Calculated results with some random noise added

{"compound": "α-Al2O3", "system": "diffusing Hf interstitials carrying total charge +4", "method": "approximate HSE06", "remark": "1 of the search's elastic bands or relaxations gave no result, which could hide a lower path", "migration barrier (in all three dimensions) [eV]": 4.29}